Predictions of a model fitted to DFT (not first-principles results):

crystal	space group	system	method	remark	result
Hf$_2$ScNaS$_6$	P$\bar{3}$1m	neutral vacant sulfur site, S-rich limit	ML-r2SCAN+rVV10	-	formation energy 4.47 eV
orthorhombic NiSi (111)/AlScO$_3$ (10$\bar{1}$0) [P6$_3$/mmc] interface	-	-	ML-r2SCAN+rVV10	this method failed a lab check	work of interfacial separation 1.34 J m⁻²
MgP$_2$O$_6$ (magnesium metaphosphate)	C2/c	vanadium substitutional on magnesium, defect formation energy minimized over growth conditions	ML-r2SCAN with HSE06 band edges	further charges may be stable	defect formation enthalpy with the Fermi energy at midgap 0.59 eV
Y3Ru on amorphous Al2O3	-	-	ML-r2SCAN	a learned potential made the glass; this method failed a lab check	gate electrode EWF 3.36 eV
a-SiO$_2$/a-HfO$_2$ interface with Ce–Te oxide interlayer (cation ratio 50:50)	-	-	ML-r2SCAN	a learned potential made the glass; this method failed a lab check; the HfO2 is largely crystalline	V$_{th}$ shift -0.630 V
Co (0001)/anatase-structured TiO$_2$ (101)	-	-	ML-r2SCAN+rVV10	this method failed a lab check	work of separation (WoS) 1.11 J m⁻²
Pb (111)/YF$_3$ (001)	-	-	ML-r2SCAN+rVV10 with HSE06 band edges	-	electron injection barrier 4.16 eV
Al3Cu16Sn21	C2/m	neutral Cu vacancy, Cu-rich	ML-r2SCAN	-	formation energy 0.17 eV
Ba8Ta7O24	P3m1	-	ML-r2SCAN	-	plasma frequency ω$_p$ 1.39 eV
La$_2$B$_5$	R3m	-	ML-r2SCAN, from the Fermi surface	-	average Drude plasma frequency 2.12 eV
Zn$_3$CdSe$_4$	Pmn2$_1$	lithium substitutional on zinc	ML-r2SCAN+rVV10 with HSE06 band edges	further charges may be stable	(0/-) CTL above the VBM 0.10 eV
Ag3NbS4	P-43m	-	ML-r2SCAN and r2SCAN+rVV10	-	ε$_∞$ 4.86